These calculated values have been blurred a little, so none is exact

{"compound": "4H-SiC", "space_group": "P63mc", "system": "B on Si's site next to Ge on Si's site", "method": "approximate HSE06 hybrid DFT", "remark": "at or just beyond a band edge in HSE06", "transition level above valence band (+1/0) [eV]": 0.27}
{"compound": "silicon", "system": "interstitial Pt (Pt_i) diffusion, charge state 0", "method": "approximate r2SCAN meta-GGA", "migration barrier (in all three dimensions) [eV]": 0.63}